Output of a DFT surrogate (not simulated directly).

amorphous Si79Ti21 oxynitride with 28% N
functional: an ML model of a learned potential
density (d): 2.73 g/cm³

Sr3Bi2Se6 (No. 25), at T = 300 K
functional: ML-r2SCAN+rVV10
lattice thermal conductivity κ_pure of isotopically pure material: 1.46 W/(m K)

Bi2ZrO5 (No. 166)
functional: ML-r2SCAN, with HSE06's ε∞
εs: 85

Na2CuCrF7 (No. 62)
functional: ML-r2SCAN+U
electron effective mass m*: 13.1 m_0

PrCrIrO6 (No. 186), praseodymium vacancy diffusion, ion charge: 3, path: the easiest
functional: ML-r2SCAN+U on a learned potential's paths
migration barrier: 2.68 eV

PbMnGeO5 (No. 115)
functional: ML-r2SCAN+U
remark: without LO-TO splitting
highest phonon wavenumber at q = 0 (without LO–TO splitting): 810 1/cm

C10H23NO4 (No. 2)
functional: ML-r2SCAN
bulk elastic modulus: 12.5 GPa

Mg4O2NCl (No. 7)
functional: ML-r2SCAN
predicted VBM–CBM gap: 2.79 eV

Cd7AlP16 (No. 1), cadmium interstitial migration, ion charge: 2, path: the easiest
functional: ML-HSE06 on a learned potential's paths
migration barrier: 0.45 eV

Ba0.5Ca0.5Hf0.25Ti0.75O3/PbHf0.5Ge0.5O3 heterojunction (substrate: SrTiO3(001))
functional: an ML model of a dielectric-dependent hybrid + SOC
remark: this method failed a lab check
valence band step from the second layer to the first layer: -0.89 eV

Mg3HgS4 (No. 65)
functional: ML-r2SCAN
predicted VBM–CBM gap: 1.32 eV

MgGa2Se4 (No. 164), Mg_Se
functional: ML-HSE06
remark: further charges may be stable
acceptor ionization energy (0/-1): 1.40 eV